Surrogate-model predictions

{"compound": "HfO2", "space_group": "Pca21", "system": "phosphorus–iron defect pair (P_O–Fe_i)", "method": "estimated hybrid DFT (HSE06)", "remark": "shallow levels aren't counted", "trap level E_t − E_v (7+/5+) [eV]": 1.53}
{"compound": "diamond-cubic Ge", "space_group": "Fd-3m", "system": "Al on Ge's site next to interstitial Cr", "method": "ML-hybrid DFT (HSE06)", "binding energy of the complex (neutral defects, energy cost of separating the pair) [eV]": 1.3}
{"compound": "rutile GeO2", "space_group": "P42/mnm", "system": "Be on Ge's site next to Ga on Ge's site", "method": "ML-predicted hybrid DFT (HSE06)", "remark": "shallow levels aren't counted", "trap level E_t − E_v (+/0) [eV]": 0.24}
{"compound": "β-N4Si3", "system": "aluminum–arsenic defect pair (Al_Si–As_N)", "method": "ML-estimated hybrid DFT (HSE06)", "binding energy of the complex (Fermi level at the valence band maximum, energy cost of separating the pair) [eV]": 2.02}
{"compound": "wurtzite AlN", "space_group": "P63mc", "system": "vacancy of Al next to interstitial Na", "method": "ML-estimated hybrid DFT (HSE06)", "binding energy of the complex (V_Al^× + Na_i^• -> (V_Al-Na_i)^•, energy cost of separating the pair) [eV]": 1.36}
{"compound": "α-Al2O3", "space_group": "R-3c", "system": "Zr on Al's site next to interstitial Cr", "method": "estimated hybrid DFT (HSE06)", "remark": "shallow levels aren't counted", "trap level E_t − E_v (3+/2+) [eV]": 2.9}
{"compound": "hexagonal La2O3", "system": "nitrogen–nickel defect pair (N_i–Ni_i)", "method": "surrogate hybrid DFT (HSE06)", "remark": "shallow levels aren't counted", "trap level E_t − E_v (3+/2+) [eV]": 2.06}
{"compound": "BN", "space_group": "F-43m", "system": "indium–lithium defect pair (In_B–Li_B)", "method": "ML-estimated hybrid DFT (HSE06)", "binding energy of the complex (In_B^• + Li_B^• -> (In_B-Li_B)^••, energy cost of separating the pair) [eV]": 1.03}
{"compound": "romarchite (OSn)", "system": "yttrium–manganese defect pair (Y_Sn–Mn_i)", "method": "ML-hybrid DFT (HSE06)", "remark": "shallow levels aren't counted", "trap level E_t − E_v (3+/2+) [eV]": 0.08}
{"compound": "SeZn", "space_group": "F-43m", "system": "Pt_i diffusion, zinc-blende, q = +2", "method": "estimated hybrid DFT (HSE06)", "migration barrier [eV]": 0.89}
{"compound": "cubic O3Y2", "system": "gallium–vacancy defect pair (Ga_O–V_Y)", "method": "ML-hybrid DFT (HSE06)", "binding energy of the complex (Fermi level in the middle of the gap, energy cost of separating the pair) [eV]": 4.88}
{"compound": "OZn", "space_group": "P63mc", "system": "Fe_i diffusion, wurtzite, q = +1", "method": "surrogate DFT (r2SCAN)", "migration barrier [eV]": 0.47}
{"compound": "zinc-blende AlAs", "space_group": "F-43m", "system": "phosphorus–fluorine defect pair (P_As–F_i)", "method": "surrogate hybrid DFT (HSE06)", "binding energy of the complex (neutral defects, energy cost of separating the pair) [eV]": 0.24}
{"compound": "β-Ga2O3", "system": "beryllium–oxygen defect pair (Be_Ga–O_i)", "method": "surrogate hybrid DFT (HSE06)", "remark": "shallow levels aren't counted", "trap level E_t − E_v (+/0) [eV]": 1.02}
{"compound": "wurtzite GaN", "space_group": "P63mc", "system": "vacancy–cobalt defect pair (V_N–Co_i)", "method": "ML-predicted hybrid DFT (HSE06)", "binding energy of the complex (V_N^• + Co_i^•• -> (V_N-Co_i)^•••, energy cost of separating the pair) [eV]": -0.33}
{"compound": "alpha-quartz O2Si", "space_group": "P3221", "system": "carbon–zinc defect pair (C_Si–Zn_Si)", "method": "surrogate hybrid DFT (HSE06)", "binding energy of the complex (C_Si^× + Zn_Si^× -> (C_Si-Zn_Si)^×, energy cost of separating the pair) [eV]": 1.32}